Surrogate-model predictions

Q: What does ML-predicted hybrid DFT (HSE06) give for Al-vacancy-assisted migration of Al-site W in Al₂O₃ [R3̄c] (corundum, charge state 0)?
A: The migration barrier is 2.92 eV.